Surrogate-model predictions

ML-predicted HSE06 predicts that C on O's site next to Mo on Ga's site in β-Ga2O3 [C2/m] has a binding energy Eb for (C_{O}–Mo_{Ga})^7+ formed from C_{O}^4+ + Mo_{Ga}^3+ (isolated defects minus complex) of -2.88 eV.
ML-predicted HSE06 predicts that a Mn–O defect pair (Mn_{i}–O_{C}) in diamond (C) has a binding energy Eb for (O_{C}–Mn_{i})^0 formed from O_{C}^0 + Mn_{i}^0 (isolated defects minus complex) of 5.4 eV.
ML-predicted HSE06 predicts that a Se–P defect pair (Se_{As}–P_{As}) in zincblende GaAs [#216] has a binding energy Eb for (P_{As}–Se_{As})^+ formed from P_{As}^0 + Se_{As}^+ (isolated defects minus complex) of -0.01 eV.
ML-predicted HSE06 gives a Fe–Mn defect pair (Fe_{i}–Mn_{Ga}) in wurtzite GaN [#186] a binding energy Eb for (Mn_{Ga}–Fe_{i})^+ formed from Mn_{Ga}^0 + Fe_{i}^+ (isolated defects minus complex) of 1.01 eV.
surrogate HSE06 gives a Cu–C defect pair (Cu_{i}–C_{Al}) in corundum (Al2O3) a binding energy Eb for (C_{Al}–Cu_{i})^4+ formed from C_{Al}^+ + Cu_{i}^3+ (isolated defects minus complex) of 0.3 eV.
surrogate HSE06 predicts that an Y–Ca defect pair (Y_{Ce}–Ca_{Ce}) in ceria (CeO2) has a binding energy Eb for neutral pair from neutral constituents (isolated defects minus complex) of 0.78 eV.
ML-HSE06 predicts that a vacancy–Bi defect pair (V_{Ge}–Bi_{Si}) in zincblende Si0.5Ge0.5 (compositionally ordered alloy) has a binding energy Eb for (Bi_{Si}–V_{Ge})^2- formed from Bi_{Si}^+ + V_{Ge}^3- (isolated defects minus complex) of 2.25 eV.
ML-estimated HSE06 predicts that a P–Be defect pair (P_{Ti}–Be_{Ti}) in tetragonal SrTiO3 [#140] has a binding energy Eb for Fermi energy at the conduction band edge (isolated defects minus complex) of 0.1 eV.
ML-predicted HSE06 predicts that a N–As defect pair (N_{O}–As_{O}) in quartz (SiO2) [#154] has a binding energy Eb for Fermi energy at the conduction band edge (isolated defects minus complex) of -0.59 eV.
estimated HSE06 gives a vacancy–N defect pair (V_{O}–N_{O}) in monoclinic HfO2 a binding energy Eb for (N_{O}–V_{O})^- formed from N_{O}^- + V_{O}^0 (isolated defects minus complex) of 0.08 eV.
surrogate HSE06 gives a Cu–Cd defect pair (Cu_{Sn}–Cd_{Sn}) in alpha-SnO a binding energy Eb for (Cd_{Sn}–Cu_{Sn})^+ formed from Cd_{Sn}^0 + Cu_{Sn}^+ (isolated defects minus complex) of 0.29 eV.
estimated HSE06 predicts that a H–Re defect pair (H_{i}–Re_{Zn}) in zincite (ZnO) has a binding energy Eb for (Re_{Zn}–H_{i})^0 formed from Re_{Zn}^+ + H_{i}^+ + 2 e⁻ (isolated defects minus complex) of -0.23 eV.
ML-HSE06 predicts that a Zr–Ga defect pair (Zr_{Si}–Ga_{Hf}) in HfSiO4 [#141] has a binding energy Eb for (Ga_{Hf}–Zr_{Si})^+ formed from Ga_{Hf}^+ + Zr_{Si}^0 (isolated defects minus complex) of 0.86 eV.
surrogate HSE06 predicts that a P–Mn defect pair (P_{N}–Mn_{Si}) in beta-Si3N4 has a binding energy Eb for (Mn_{Si}–P_{N})^3+ formed from Mn_{Si}^+ + P_{N}^2+ (isolated defects minus complex) of 1.03 eV.
ML-estimated HSE06 gives a Ga–Cd defect pair (Ga_{In}–Cd_{In}) in bixbyite In2O3 a binding energy Eb for (Cd_{In}–Ga_{In})^+ formed from Cd_{In}^+ + Ga_{In}^0 (isolated defects minus complex) of 0.23 eV.
ML-estimated HSE06 gives Te on Si's site next to interstitial Cu in 4H-SiC [P63mc] a binding energy Eb for (Te_{Si}–Cu_{i})^+ formed from Te_{Si}^0 + Cu_{i}^+ (isolated defects minus complex) of 0.97 eV.